Approximate values from a learned model

We ran ML-r2SCAN+rVV10 on MnPt(110)/Hf3Al3C5(0001) (remark: this method failed a lab check) and found that its work of separation W_sep is 3.45 J/m2.